These calculated values have been blurred a little, so none is exact.

With the approximate r2SCAN+rVV10 with HSE06 band edges functional, the Schottky barrier to the valence band for tetragonal BaNb4O6 (001)/tetragonal MgF2 (100) (remark: this method failed a lab check: a barrier's change between two metals on one substrate) works out to about 7.9 eV.
Estimated Schottky barrier to the valence band for a MoPt2Si3/AlAs (001) Schottky contact (remark: this method failed its lab check) (approximate r2SCAN with HSE06 band edges): 0.80 eV.
According to approximate r2SCAN with HSE06 band edges, the Schottky barrier to the valence band for VSn2 on 3C-SiC(110) (remark: this method failed its lab check) equals about 1.47 eV.
For hexagonal Sc5Ge3 (0001)/hexagonal AlN (10-10) (remark: this method failed a lab check: a barrier's change between two metals on one substrate), we find the approximate r2SCAN+rVV10 with HSE06 band edges Schottky barrier to the valence band to be about 3.77 eV.
Here the Schottky barrier to the valence band for cubic V3Sn (100)/orthorhombic Ca2Ge (001) (remark: this method failed a lab check: a barrier's change between two metals on one substrate) is given by approximate r2SCAN+rVV10 with HSE06 band edges as about 0.41 eV.
The short answer is that the approximate r2SCAN+rVV10 with HSE06 band edges Schottky barrier to the valence band for single-layer SnS2/HfTe2 (remark: this method failed a lab check: a barrier's change between two contacts, against spectra) is about 2.04 eV.
Applied to hexagonal La (0001)/trigonal Cs2PtC2 (10-10) (remark: this method failed a lab check: a barrier's change between two metals on one substrate), approximate r2SCAN+rVV10 with HSE06 band edges gives the Schottky barrier to the valence band as 0.65 eV.
